Values estimated by a neural network for known or invented materials (not calculations).

With ML-DFT (r2SCAN), we obtain for the (010) surface of Ca4Ga2O7 [P21/c] an occupied surface-state level above the bulk VBM of 0.6 eV.